We used a machine-learned model to estimate what the named method would give for every value below; these are not calculations or measurements. Some random noise has been added.

Density functional theory with estimated r²SCAN+rVV10 puts the relaxed separation work (lower of the values for leaving the impurity on the film or on the substrate) for an overlayer of TiAl (101) on Ti-terminated Ti5Si3 (10-11) with 6.6e14 S atoms per square centimetre at the buried interface (remark: this method has passed no lab check, and failed one on pairs that react) at 1.9 J/m².
Estimated HSE06 hybrid DFT predicts the complex binding energy for neutral pair from neutral constituents (energy released on pairing) for the complex formed by Se substituting for O and interstitial Au in cassiterite (tin(IV) oxide) to be about 0.8 eV.
With estimated r²SCAN+rVV10, the work of separation for Ru (0001) bonded to tungsten carbide-structured TaN (10-10) with S at an areal density of 8.3 nm^-2 in between (remark: this method has passed no lab check, and failed one on pairs that react) is 0.3 J/m².
Within the estimated r2SCAN meta-GGA approximation, the separation energy per unit area (after relaxation, impurity kept on the side that minimizes the energy) for the Sr (001)/LaScO3 (100) interface after the addition of 13.1 atoms/nm² of Ti (remark: not checked against measurements) takes the value 1.4 J/m².
For the interstitial detachment energy (cost of moving the added interstitial far from the cluster, all species neutral) of a single Mo interstitial bound to a monovacancy with three B substituted in its first shell in diamond cubic Si (Fd-3m), estimated HSE06 hybrid DFT yields 3.7 eV.
In the case of In at a site normally held by Si at the Si (001) face beneath a layer of Nb3Ge (remark: an idealized interface), the interfacial dopant segregation energy from estimated r2SCAN meta-GGA is about -1.52 eV.
What does estimated HSE06 hybrid DFT give for the complex binding energy (positive if bound) for neutral pair from neutral constituents of an Au-for-Si substitution paired with a Mn-for-Ge substitution in zinc-blende SiGe (an ordered alloy)? 1.0 eV.
For reference, the estimated HSE06 hybrid DFT binding energy E_b (positive = bound) for neutral pair from neutral constituents for Cl on O's site next to interstitial H in cubic Y2O3 (Ia-3) is about 0.4 eV.
What does estimated r2SCAN meta-GGA give for the energy of segregation (dopant at the optimal interface site minus dopant in the semiconductor) of Hf5Ge3 (Mn5Si3 type) on Ge (111) with Bi at a site normally held by Ge at the interface (remark: an idealized interface)? -0.9 eV.
For the Au (001)/Al-terminated Nb2AlC (0001) boundary decorated with 13.0 atoms of P per square nanometre (remark: not checked against measurements), the relaxed interfacial work of separation at the estimated r2SCAN meta-GGA level of theory is 0.97 J/m².
Question: For a dopant-vacancy complex of composition SnIn3V in elemental silicon (Si), what is the total binding energy (energy released on assembling the neutral cluster from isolated neutral defects) in estimated HSE06 hybrid DFT? Answer: about 5.82 eV.
Going by estimated r²SCAN+rVV10, the relaxed film-substrate work of separation for the Pt (111)/LaInO3 (001) interface after the addition of S impurities at 1.0e15 cm⁻² (remark: this method failed a lab check: a work of adhesion's change between two substrates) should be 0.8 J/m².
When W2C (101) coated with Ag (111), with 8.2e14 atoms/cm² of C at the boundary (remark: not checked against measurements) is treated with estimated r2SCAN meta-GGA, the relaxed separation work (lower of the values for leaving the impurity on the film or on the substrate) is 1.3 J/m².
In the case of an interstitial Ni atom next to substitutional vanadium on the Si site in zinc blende SiGe (modeled as an ordered alloy), the binding energy (positive if they attract) (between neutral defects) from estimated HSE06 hybrid DFT is about 1.3 eV.
